crystal & symmetry & method & remark & result \\
\hline
Ir(111) on a GaN(101̄0) substrate & - & ML-r²SCAN+rVV10 with HSE06 band edges & - & electron barrier height 1.67 eV \\
KNa2BO3 & Pmmn & ML-HSE06 & - & E_f -1.99 eV/atom \\
amorphous LaSiTaON (21.3 at.% La, 14.1 at.% Si, 2.7 at.% Ta, 52.7 at.% O and 9.3 at.% N) & - & ML-r2SCAN & a learned potential made the glass & estimated electronic band gap taking tail states into account 3.52 eV \\
RuAl(111)/Li₂O(111) & - & ML-r²SCAN+rVV10 with HSE06 band edges & this method failed a lab check & electron barrier height 3.47 eV \\